Q: What does ML-r2SCAN+rVV10 with HSE06 band edges give for an Ac (111) contact on BaMg2Sb2 (0001) (remark: this method failed a lab check)?
A: The Φ_Bn is 0.16 eV.